# Learned estimates of DFT results for known or invented materials

| Crystal | Space group | Method | Result |
|---|---|---|---|
| Cs2Sc2Ge4Te9 | P321 | ML-r2SCAN+rVV10 | transverse sound velocity 1.6 km/s |
| tetragonal Cl2FMnRb | P4/mmm | ML-r2SCAN+U+rVV10 shifted to the HSE06 gap | 589 nm birefringence 0.07 |